Rough figures, taken from calculations and perturbed at random

Sr on Hf's site next to Ti on Hf's site in HfZrO4 (space group Pc) (an ordered alloy) was studied in approximate hybrid DFT (HSE06) (remark: the host may rearrange around Sr_Hf–Ti_Hf(0)), where its binding energy of the complex for neutral defects (energy released on pairing) equals 1.03 eV.
A Ge–F defect pair (GeSi–FC) in 4H-silicon carbide (space group P6_3mc, hexagonal) was studied in approximate hybrid DFT (HSE06), where its binding energy of the complex for E_F at the CBM (energy released on pairing) equals 0.47 eV.
Within approximate hybrid DFT (HSE06), a Se–S defect pair (SeP–SP) in indium phosphide (InP) is found to have a binding energy of the complex for S_P• + Se_P• -> (S_P–Se_P)•• (energy released on pairing) of -0.16 eV.
As on Ge's site next to C on Ge's site in diamond-cubic Ge (space group Fd-3m) was studied in approximate hybrid DFT (HSE06), where its binding energy of the complex for As_Ge• + C_Ge× -> (As_Ge–C_Ge)• (energy released on pairing) equals -0.69 eV.
A Ti–Si defect pair (TiAl–SiAl) in α-alumina was studied in approximate hybrid DFT (HSE06) (remark: some electrons of Si_Al(-2) may be the host's own), where its binding energy of the complex for Si_Al′′ + Ti_Al′ -> (Si_Al–Ti_Al)′′′ (energy released on pairing) equals -0.13 eV.
Within approximate hybrid DFT (HSE06), As on C's site next to P on C's site in C (space group Fd-3m) (remark: As_C–P_C(0) has rearranged away from the named sites; the host may rearrange around As_C–P_C(0)) is found to have a binding energy of the complex for neutral defects (energy released on pairing) of 2.42 eV.
Within approximate hybrid DFT (HSE06), an O–F defect pair (O_i–F_O) in monoclinic gallium oxide (remark: the host may rearrange around F_O–O_i(+1)) is found to have a binding energy of the complex for F_O• + O_i× -> (F_O–O_i)• (energy released on pairing) of 0.21 eV.
A F–F defect pair (F_i–F_i) in gallium nitride (GaN) was studied in approximate hybrid DFT (HSE06) (remark: F_i can rearrange into a lower defect), where its binding energy of the complex for F_i′ + F_i× -> (F_i–F_i)′ (energy released on pairing) equals 1.52 eV.